Estimates from a network trained on simulations for real and hypothetical materials

P213 CoSi(110) on I-42m Ag2ZnSnS4(001); ML-r2SCAN+rVV10 (remark: this method failed a lab check); work of separation: 0.92 J/m²
Zr (space group P6/mmm), dilute Ge solute; ML-r2SCAN; heat of solution from its element: -1.08 eV